Task: estimate the ML-r²SCAN result for a (10-11)-oriented surface of Ta9TiMn2Nb12 [P-6m2].
Answer: E_vac − EF 3.90 eV

Task: estimate the ML-r²SCAN result for a (210)-oriented surface of BeZn7Te8 [F-43m] (from the bulk band edges).
Answer: ionisation energy 5.37 eV

Task: estimate the ML-RPBE result for the (001) surface of CuTeONb [P21/c].
Answer: O adsorption energy (RPBE) 1.50 eV

Task: estimate the ML-r²SCAN result for Ca5Ge2N6 [I-43m].
Answer: r2SCAN high-frequency relative permittivity 5.19

Q: What does ML-r2SCAN+U, with HSE06's ε∞ give for Na2LiCuF6 [P21/c]?
A: The ε(0) is 7.2.

Task: estimate the ML-r²SCAN result for Li4CaIn2GeTe4S4 [P-42m].
Answer: modulus of rigidity 13.1 GPa

Task: estimate the ML-r2SCAN+U+rVV10 result for ScH2I3 [P63/mmc].
Answer: effective hole mass 1.13 m_0

Task: estimate the ML-r²SCAN result for B3Lu5O12 [Ia-3d].
Answer: estimated band gap 4.41 eV

Task: estimate the ML-r2SCAN+rVV10 with HSE06 band edges result for LiCl(001) (rock salt structure) covered by Sn(100).
Answer: electron Schottky barrier 4.02 eV

Task: estimate the ML-r2SCAN+rVV10 result for monolayer WSi2N4 on NiAl(110).
Answer: ideal work of separation (unrelaxed) 0.34 J/m²

Q: What does ML-r2SCAN with HSE06 band edges give for O on Sb's site in Sc2FePtSb2 [I-42d] (remark: further charges may be stable)?
A: The trap level Et − Ev (+1/0) is 0.25 eV.

Task: estimate the ML-HSE06 result for Pb5Cr3O12 [P63/m].
Answer: estimated band gap 1.94 eV

Q: What does ML-DD-RSH-CAM give for Zn on the S site in MgZn3S4 [P-43m] (remark: further charges may be stable)?
A: The acceptor ionization energy (0/-1) is 3.74 eV.

Q: What does ML-HSE06 + spin-orbit coupling give for the Si1−xGex (x = 0.59375)/Si0.4375Ge0.46875Sn0.09375 heterojunction, strained to Si (001) (remark: this method failed a lab check)?
A: The conduction-band offset (Si0.4375Ge0.46875Sn0.09375 minus Si0.40625Ge0.59375) is -0.07 eV.

Task: estimate the ML-r2SCAN+rVV10 result for a-SrSiAlOx (Sr:Si:Al = 40:37:23) (remark: a learned potential made the glass).
Answer: per-atom formation energy -3.23 eV per atom

Q: What does ML-r²SCAN give for MnMo3Fe8 [P3m1]?
A: The K0 is 181 GPa.

Q: What does ML-PBEsol+U give for RbLiTl2CrBiF12 [P-1]?
A: The ε(0) is 13.2.

Q: What does ML-HSE06 + spin-orbit coupling give for the InxGa1−xAs (x = 0.0625)/ZnxMg1−xSe (x = 0.875) heterojunction, strained to Si0.59Ge0.41 (001) (remark: this method failed a lab check)?
A: The conduction-band offset (Zn0.875Mg0.125Se minus In0.0625Ga0.9375As) is 0.13 eV.

Task: estimate the ML-r2SCAN+rVV10 with HSE06 band edges result for Ge(111) (Fd-3m) on NaLuSe2(0001) (R-3m).
Answer: valence-band offset (Ge minus NaLuSe2) 0.13 eV

Q: What does ML-r²SCAN give for Sr2CaWO6 [C2/m]?
A: The average electron effective mass is 1.00 m_0.

Task: estimate the ML-r²SCAN result for a (0001)-oriented surface of Na2TlNiO4 [P3].
Answer: surface energy γ 0.66 J/m²

Task: estimate the ML-r2SCAN+rVV10 with HSE06 band edges result for R-3m RbTbS2(0001) on I-42d CuInS2(103) (remark: 4f levels left out).
Answer: valence-band offset (RbTbS2 minus CuInS2) 0.57 eV

Q: What does ML-r²SCAN give for Al with Br in solid solution (500 K)?
A: The intergranular segregation free energy is -1.64 eV.

Q: What does ML-r²SCAN give for Fe–Si–B–C metallic glass (69 at.% Fe, 10 at.% Si, 12 at.% B and 9 at.% C) (remark: a learned potential made the glass)?
A: The per-atom formation energy is 0.06 eV per atom.